Machine-learning estimates, not calculations

The nearest-neighbour configuration of Nb occupying one Al site and N at a site normally held by O in θ-Al2O3 was studied in ML-predicted HSE06, where its binding energy (positive if they attract) (Fermi level at mid-gap) equals 2.18 eV.
Within surrogate HSE06, N substituting for O paired with Sc on the Hf site in monoclinic HfO2 is found to have an association energy for N_O(+3) + Sc_Hf(-1) → N_O–Sc_Hf(+2) of 1.29 eV.
Lu on Ga's site next to Y on Ga's site in wurtzite GaN was studied in ML-HSE06, where its binding energy for all-neutral constituents equals -0.07 eV.
Within ML-HSE06, a nearest-neighbor pair of a Li interstitial and a vacant Si site in 4H-SiC (space group P63mc) is found to have a binding energy (positive if they attract) (between neutral defects) of 4.27 eV.
Be on the Si site next to a K interstitial in alpha-quartz SiO2 (space group P3221) was studied in ML-predicted HSE06, where its pair binding energy for a Fermi level at the valence band's top equals 0.83 eV.
Within estimated HSE06, interstitial Fe next to interstitial Na in diamond cubic Si is found to have a binding energy for Fe_i(+1) + Na_i(+1) → Fe_i–Na_i(+2) of -0.25 eV.
Within surrogate HSE06, the Ag_Ga-C_As pair in zinc-blende GaAs is found to have a binding energy of the pair in charge state -1 of -0.01 eV.
Within ML-estimated HSE06, the Cl_C-Cu_i pair in cubic diamond (C) is found to have a binding energy (Fermi level at mid-gap) of 1.96 eV.